formula; symmetry; case; method; remark; result
spinel Ga2MnO4; -; -; ML-r2SCAN meta-GGA; -; mean electron mass 0.30 m_e
S3TeZn4; P-43m; -; ML-r2SCAN meta-GGA; -; hole mass 0.66 m_e
amorphous Si80Ta12Ti8 oxynitride with 11% N; -; -; ML-r2SCAN meta-GGA; a learned potential made the glass; formation energy -2.68 eV/atom
Pt2Si on ZnTe(110); -; -; ML-r2SCAN meta-GGA; -; interface energy 1.03 J/m²
Sb(0001)–spinel-type MgAl2O4(001) interface; -; -; ML-r2SCAN+rVV10 with HSE06 band edges; -; electron barrier 3.76 eV
YLi2In2; P21/m; (100) surface; ML-r2SCAN meta-GGA; -; surface energy 0.83 J/m2
Mo2N7Sr5; P-1; (001)-oriented surface, from the bulk band edges; ML-r2SCAN meta-GGA; -; ionization energy 3.31 eV
PbTi0.5Zr0.5O3/AgNbO3 interface (substrate: Ba0.5Pb0.5Hf0.5Ti0.5O3(001)); -; -; an ML model of a dielectric-dependent hybrid with spin–orbit coupling; this method failed a lab check; hole barrier from the first layer into the second 0.10 eV
AgNbO3/SrSn0.75Zr0.25O3 interface (substrate: LaAl0.75Sc0.25O3(001)); -; -; an ML model of a dielectric-dependent hybrid with spin–orbit coupling; this method failed a lab check; electron barrier from the first layer into the second 2.18 eV
In2Na2PbS6; Cc; (111)-oriented surface; ML-r2SCAN+rVV10; -; surface energy 0.44 J/m2
B2Ga4HIr16Li5; P63/mmc; -; ML-r2SCAN+rVV10; -; predicted band gap 0.00 eV
Ti; Im-3m; isolated Si solute atom; ML-r2SCAN meta-GGA; -; heat of solution from its element -1.43 eV
two-layer LuTeCl4; -; -; ML-r2SCAN+rVV10; this method failed a lab check; work of separation 0.220 J/m²
Ga0.1875Al0.8125As/GaAs interface (substrate: Ge(110)); -; -; ML-HSE06 with spin–orbit coupling; this method failed a lab check; hole barrier from the first layer into the second -0.48 eV
a-SiO2/a-HfO2 interface with Ta–Hg oxide interlayer (cation ratio 75:25); -; -; ML-r2SCAN meta-GGA; "a learned potential made the glass; this method failed a lab check; the HfO2 is largely crystalline"; threshold shift -0.520 V
C2N4Pb2Sc5Zr2; I4/mmm; -; ML-r2SCAN+rVV10; -; plasma frequency 3.61 eV
Ag3AlGaHoSr2; R-3m; (0001)-oriented surface; ML-r2SCAN meta-GGA; -; work function 2.33 eV
Ga3Rb2Si9Sn7; P-62m; -; ML-r2SCAN meta-GGA; -; predicted band gap 0.00 eV
AgP12Rh3Ru; R-3; (10-11)-oriented surface; ML-RPBE; -; adsorption energy of C by RPBE 3.05 eV
Cr(110) on CeO2(111) (fluorite structure); -; -; ML-r2SCAN+rVV10 with HSE06 band edges; -; electron barrier 0.61 eV
ClHTeZr; C2/m; -; ML-r2SCAN+rVV10; -; hole mass 0.74 m_e
MnNi2Pd; P4/mmm; -; ML-r2SCAN meta-GGA; -; phonon-limited resistivity at 300 K 5.2 μΩ cm
Na(110) on MgAl2O4(001) (spinel structure); -; -; ML-r2SCAN+rVV10; this method failed a lab check; work of separation 0.39 J/m²
MgNa2O12Si5; P2/c; Al-for-Mg substitution (AlMg), in the growth that favours it most; ML-r2SCAN with HSE06 band edges; further charges may be stable; formation energy with Fermi level in mid gap 0.19 eV